Machine-learning estimates, not calculations

Calculations on an Ag (111)/PbF2 (111) (fluorite type) stack with estimated r²SCAN+rVV10 (remark: this method failed a lab check: a work of adhesion's change between two substrates) yield a work of interfacial separation per unit area of 0.6 J/m2.

With estimated r²SCAN+rVV10, we obtain for a ZrTe (11-20)/Ta (110) junction an interface separation energy of 2.7 J/m2.

Calculations on a PrSF (001)/AgBr (100) junction with estimated r²SCAN+rVV10 yield an interface separation energy of 0.9 J/m2.

Calculations on P42/mnm ZnF2(100) on R-3m AgScO2(0001) with estimated r²SCAN+rVV10 yield an interface separation energy of 0.5 J/m2.

Calculations on a Pt2Ge3 (100)/TaNi2 (001) junction with estimated r²SCAN+rVV10 yield an interface separation energy of 3.7 J/m2.

Calculations on a Ba2PdF6 (100)/AgLaOS (001) junction with estimated r²SCAN+rVV10 yield an interface separation energy of 0.6 J/m2.

With estimated r²SCAN+rVV10, we obtain for a HoRh (100)/Fe2B (001) junction an interface separation energy of 4.4 J/m2.

With estimated r²SCAN+rVV10, we obtain for a MgB2 (10-11)/SrNiF6 (11-20) junction (remark: this method failed a lab check: work of separation) an interface separation energy of 5.2 J/m2.